Machine-learning estimates, not calculations

{"formula": "DyH2(111) [Fm-3m] on YH2(111) [Fm-3m]", "xc": "ML-r2SCAN+rVV10", "work of separation W_sep [J/m2]": 1.82}
{"formula": "TiRe(110) [Pm-3m] on Li(100) [Im-3m]", "xc": "ML-r2SCAN+rVV10", "work of separation W_sep [J/m2]": 2.25}
{"formula": "TiC(100) [Fm-3m] on V3Sn(100) [Pm-3n]", "xc": "ML-r2SCAN+rVV10", "work of separation W_sep [J/m2]": 3.09}
{"formula": "HfSiS(001) [P4/nmm] on YPd3(111) [Pm-3m]", "xc": "ML-r2SCAN+rVV10", "work of separation W_sep [J/m2]": 1.39}
{"formula": "ZrN(100) [Fm-3m] on NbN(10-10) [P-6m2]", "xc": "ML-r2SCAN+rVV10", "work of separation W_sep [J/m2]": 2.34}
{"formula": "Pm-3m PrCd(111) on Fm-3m CaF2(110)", "xc": "ML-r2SCAN+rVV10", "remark": "this method failed a lab check: work of separation", "work of separation W_sep [J/m2]": 0.81}
{"formula": "Rh(100) [Fm-3m] on Nb3Pt(111) [Pm-3n]", "xc": "ML-r2SCAN+rVV10", "work of separation W_sep [J/m2]": 5.43}
{"formula": "P-3m1 Co2AlSi2(01-11) on R-3m NaHoS2(0001)", "xc": "ML-r2SCAN+rVV10", "remark": "this method failed a lab check: work of separation", "work of separation W_sep [J/m2]": 0.38}
{"formula": "Sn(100) [I41/amd] on MnPd(001) [P4/mmm]", "xc": "ML-r2SCAN+rVV10", "work of separation W_sep [J/m2]": 2.7}
{"formula": "P3221 SiO2(01-11) on Fm-3m Na2Se(110)", "xc": "ML-r2SCAN+rVV10", "work of separation W_sep [J/m2]": 1.69}
{"formula": "FePt(100) [P4/mmm] on ZrW2(110) [Fd-3m]", "xc": "ML-r2SCAN+rVV10", "work of separation W_sep [J/m2]": 5.9}
{"formula": "TaSi2(10-10) [P6422] on Co2FeSi(110) [Fm-3m]", "xc": "ML-r2SCAN+rVV10", "work of separation W_sep [J/m2]": 4.17}
{"formula": "Fe2B(211) [I4/mcm] on TaS3(10-2) [P21/m]", "xc": "ML-r2SCAN+rVV10", "work of separation W_sep [J/m2]": 1.55}
{"formula": "ZrIr3(110) [Pm-3m] on Nb2Se3(10-1) [P21/m]", "xc": "ML-r2SCAN+rVV10", "work of separation W_sep [J/m2]": 2.2}
{"formula": "LiPd(10-10) [P-6m2] on NbIr(110) [P4/mmm]", "xc": "ML-r2SCAN+rVV10", "work of separation W_sep [J/m2]": 4.05}
{"formula": "WN(0001) [P-6m2] on Nb3Pt(110) [Pm-3n]", "xc": "ML-r2SCAN+rVV10", "work of separation W_sep [J/m2]": 6.02}
{"formula": "TmOI(001) [P4/nmm] on RbNdS2(10-14) [R-3m]", "xc": "ML-r2SCAN+rVV10", "work of separation W_sep [J/m2]": 0.35}
{"formula": "ScAlO3(110) [Pnma] on ZnGeO3(0001) [R-3]", "xc": "ML-r2SCAN+rVV10", "work of separation W_sep [J/m2]": 1.59}
{"formula": "Fe4N(110) [Pm-3m] on Bi3Se4(0001) [R-3m]", "xc": "ML-r2SCAN+rVV10", "work of separation W_sep [J/m2]": 2.1}
{"formula": "Sb(01-15) [R-3m] on PdAs2(111) [Pa-3]", "xc": "ML-r2SCAN+rVV10", "work of separation W_sep [J/m2]": 1.18}
{"formula": "TiGe2(010) [Fddd] on PrN(100) [Fm-3m]", "xc": "ML-r2SCAN+rVV10", "remark": "this method failed a lab check: work of separation", "work of separation W_sep [J/m2]": 1.25}
{"formula": "NbRh3(110) [Pm-3m] on Nb4O5(100) [P42/nmc]", "xc": "ML-r2SCAN+rVV10", "work of separation W_sep [J/m2]": 4.18}
{"formula": "Zr3Si(110) [P42/n] on LaRu2(110) [Fd-3m]", "xc": "ML-r2SCAN+rVV10", "work of separation W_sep [J/m2]": 4.41}
{"formula": "Pt(110) [Fm-3m] on Ti2C(110) [Fd-3m]", "xc": "ML-r2SCAN+rVV10", "work of separation W_sep [J/m2]": 6.5}